Machine-learning estimates, not calculations

cubic NbRuSb(110) on top of SnSe(100) [Pnma]
functional: surrogate r2SCAN+rVV10
work of separation: 1.3 J/m²

monoclinic Sr2Ru3O10(100) on top of orthorhombic Y4C5(010)
functional: surrogate r2SCAN+rVV10
work of separation: 3.9 J/m²

ζ-Fe2N-type W2C(010) on top of cubic TmAu(110)
functional: surrogate r2SCAN+rVV10
work of separation: 3.8 J/m²

hexagonal Hf(10-11) on top of 2H delafossite AgAlO2(10-10)
functional: surrogate r2SCAN+rVV10
remark: this method failed a lab check: work of separation
work of separation: 3.6 J/m²

orthorhombic SrSnO3(010) on top of cubic NaCl(100)
functional: surrogate r2SCAN+rVV10
work of separation: 1.1 J/m²

I4/mmm HfH2(101) on R3m NiS(11-20)
functional: surrogate r2SCAN+rVV10
work of separation: 2.3 J/m²

CsCl-type HoMg(110) on top of cubic Rb3AuO(100)
functional: surrogate r2SCAN+rVV10
remark: this method failed a lab check: work of separation
work of separation: 1.2 J/m²

rutile-type IrO2(101) on top of rhombohedral As(0001)
functional: surrogate r2SCAN+rVV10
work of separation: 1.2 J/m²

Cmcm Zr3AlN(001) on Cmc21 Ag2GeS3(010)
functional: surrogate r2SCAN+rVV10
remark: this method failed a lab check: work of separation
work of separation: 2.8 J/m²

P42/mnm MoO2(101) on Fm-3m Li2O(111)
functional: surrogate r2SCAN+rVV10
remark: this method failed a lab check: work of separation
work of separation: 1.3 J/m²

P63/mmc NiSb(10-10) on P-31m PbSb2O6(10-11)
functional: surrogate r2SCAN+rVV10
remark: this method failed a lab check: work of separation
work of separation: 0.7 J/m²

I4/mmm WSi2(001) on P21/c Co2Al9(001)
functional: surrogate r2SCAN+rVV10
work of separation: 3.7 J/m²

rhombohedral LiPb(11-20) on top of tetragonal PbTiO3(100)
functional: surrogate r2SCAN+rVV10
remark: this method failed a lab check: work of separation
work of separation: 1.3 J/m²

rutile-type IrO2(101) on top of NaCl-type HgPo(100)
functional: surrogate r2SCAN+rVV10
work of separation: 1.2 J/m²

P-43m Cu3TaSe4(110) on Pm-3m KMgF3(110)
functional: surrogate r2SCAN+rVV10
work of separation: 0.6 J/m²

rhombohedral AlF3(10-14) on top of Th3P4-type Th3Sb4(110)
functional: surrogate r2SCAN+rVV10
work of separation: 1.2 J/m²